compound, method, remark, electron barrier from the first layer into the second [eV]
"AlGaAs (Al fraction 0.3125)/HgZnS (Hg fraction 0.375), (110) orientation, at the in-plane lattice constant of GaAs", ML-HSE06+SOC, this method failed a lab check, -0.88
"Al0.875Ga0.125As0.3125P0.6875/GaAsP (P fraction 0.875), (001) orientation, at the in-plane lattice constant of Al0.625Ga0.375P", ML-HSE06+SOC, this method failed a lab check, 0.50
"In0.0625Ga0.9375As0.5625Sb0.4375/HgZnTe (Hg fraction 0.625), (001) orientation, at the in-plane lattice constant of CdTe", ML-HSE06+SOC, this method failed a lab check, 0.26
Zn0.375Cd0.375Mg0.25Se/GaAs0.125P0.875 on GaAs(001), ML-HSE06+SOC, this method failed a lab check, 0.26